Neural-network predictions for known or invented materials:

Calculations on SrCeN₂ in Pm3̄m with ML-DFT-r2SCAN yield a predicted band gap of 1.23 eV.
With ML-DFT-r2SCAN, we obtain for CaScAg₁₀ in Pmmm a shear modulus of 25.9 GPa.
With ML-r²SCAN with HSE06's shift, we obtain for amorphous Sc14Sb19Te67 (remark: a learned potential made the glass; this method failed a lab check) a predicted Tauc gap of 0.84 eV.
Calculations on the Al₀.₃₇₅In₀.₆₂₅As–Al₀.₅Ga₀.₅As₀.₆₂₅Sb₀.₃₇₅ heterointerface, (001) orientation, at the in-plane lattice constant of InP with ML-HSE06 + spin-orbit coupling (remark: this method failed a lab check) yield a hole barrier from the first layer into the second of -0.30 eV.
Calculations on Pt(001) on ZrSiO4(101) (zircon structure) with ML-r²SCAN+rVV10 (remark: this method failed a lab check) yield a work of separation of 1.55 J/m².
With ML-r²SCAN+rVV10, we obtain for As₂TeS₂ in Pnma a formation energy of -0.01 eV/atom.
With ML-r²SCAN with hybrid band edges, we obtain for the Si–amorphous LuN₀.₃₉O₀.₉₁ interface (remark: a learned potential made the glass; this method failed a lab check) an electron barrier of 1.15 eV.
With ML-DFT-r2SCAN, we obtain for the (111) surface plane of La₃NiP₆Rh₂Au in Cmcm a work function of 3.87 eV.
Calculations on the (100) surface plane of AlPSe₂S₂ in C2 with ML-r²SCAN+rVV10 yield a surface energy of 0.28 J/m2.
Calculations on amorphous Cu45Ta12Si33Nb10 with ML-DFT-r2SCAN (remark: a learned potential made the glass) yield a density of 8.43 g/cm³.
With ML-DFT-r2SCAN, we obtain for the (041) surface plane of Ta₂CoSn₃ in Cmmm a work function of 4.39 eV.
Calculations on BaGeSbPd₉ in Pmmn with ML-DFT-r2SCAN yield a predicted band gap of 0.00 eV.
Calculations on glassy BHfCaOxNy (B:Hf:Ca = 67:25:8, O:N = 31:69) with ML-r²SCAN+rVV10 (remark: a learned potential made the glass) yield a formation energy of -1.70 eV/atom.
Calculations on glassy HfTiSiOxNy (Hf:Ti:Si = 74:19:7, O:N = 65:35) with ML-DFT-r2SCAN (remark: a learned potential made the glass) yield a static dielectric constant of 23.5.
With ML-DFT-r2SCAN, we obtain for Rb2BaCaSc2S6 in C2/c an electron effective mass of 0.80 m_e.
Calculations on ThYAl₄₄Si₁₄ in P4 with ML-DFT-r2SCAN yield a predicted band gap of 0.00 eV.
Calculations on the VRuTe₄ bilayer with ML-r²SCAN+rVV10 (remark: this method failed a lab check) yield a work of separation of 0.383 J/m².
With ML-r²SCAN+U+rVV10, we obtain for CsLiMgCr₂Cl₁₀ in R3̄m a hole mass of 5.8 m_e.
Calculations on P63/mmc Co(0001) on P63/mmc Zr2N2S(0001) with ML-r²SCAN+rVV10 (remark: this method failed a lab check) yield a work of separation of 2.13 J/m².
Calculations on amorphous Ge35Sb19Si6Te40 with ML-r²SCAN+rVV10 (remark: a learned potential made the glass) yield a Young's modulus of 30.4 GPa.
Calculations on 1L GaSe contacted by V(110) with ML-r²SCAN+rVV10 with HSE06 band edges (remark: this method failed a lab check) yield an electron barrier of 1.46 eV.
Calculations on Gd2Cu(SO4)2(ZrO3)2 in P-1 with ML-DFT-HSE06 yield a predicted band gap of 4.18 eV.
Calculations on In0.875Al0.125As0.875P0.125/Zn0.125Mg0.875Se on InP(001) with ML-HSE06 + spin-orbit coupling (remark: this method failed a lab check) yield an electron barrier from the first layer into the second of 0.89 eV.
Calculations on CaGa₉CoCu₄ in C2/m with ML-PBEsol + spin-orbit coupling yield a resistivity at 300 K of 22.5 μΩ cm.